To the reader: each result here is what a machine-learned model estimates the named functional would give, not a calculation or measurement. Some random noise has been added.

Applied to a defect pair in silicon with a vacancy left by a missing Si atom next to a substitutional Mo atom, ML-HSE06 gives the neutral binding energy (referenced to the two isolated neutral defects, positive if pairing is favoured) as 2.38 eV.
The short answer is that the ML-HSE06 pair binding energy (energy of the isolated neutral defects minus that of the neutral pair) for the first-neighbour pair formed by an interstitial O atom and Fe on the Ge sublattice in Ge (Fd-3m) is 0.6 eV.
The predicted neutral complex binding energy for Ag on a host lattice site directly beside a single Zn interstitial in Ge, using ML-HSE06, is 1.7 eV.
Within ML-HSE06, the cluster binding energy (isolated neutral vacancy and dopants minus the neutral cluster) for a cluster of two Al and one B substituted next to a vacancy in Si (Fd-3m) comes to 3.3 eV.
ML-HSE06 predicts the binding energy (cost of moving the two defects far apart, all species neutral) for substitutional Na on the Ge site as a nearest neighbour of the Al interstitial in SiGe to be 4.66 eV.
The predicted incremental interstitial binding energy for the complex formed when an interstitial S atom joins the vacancy-centred Se2V cluster in Si (remark: all defects neutral), using ML-HSE06, is 3.7 eV.
If you need the pair dissociation energy (energy needed to split the neutral pair into isolated neutral defects) for SiGe, ordered as zinc blende (the real alloy is random) with the Zn_Si substitutional defect sitting right next to the Ge monovacancy, ML-HSE06 gives 1.3 eV.
Note on Co at a site normally held by Si and one Be atom in place of a host Ge atom on neighbouring sites in SiGe, ordered as zinc blende (the real alloy is random): neutral complex binding energy with ML-HSE06 is about 0.5 eV.
[ML-HSE06] The total binding energy for the dopant-decorated vacancy N3GaV in Ge (Fd-3m) (remark: all defects neutral) is about 5.50 eV.
With ML-HSE06, the incremental interstitial binding energy for the defect in germanium made by adding an interstitial Zr atom to the vacancy-centred BV cluster (remark: all defects neutral) is 3.7 eV.
For reference, the ML-HSE06 pairing energy (isolated neutral defects minus neutral pair, positive if bound) for one C atom in place of a host Si atom immediately neighbouring one Ag atom in place of a host Si atom in SiGe, ordered as zinc blende (the real alloy is random) is 0.0 eV.
As for one Na atom in an interstitial position attached to the vacancy-centred SiV cluster in germanium, the capture energy (drop in energy on adding one neutral interstitial to the neutral cluster) with ML-HSE06 comes out at 1.6 eV.
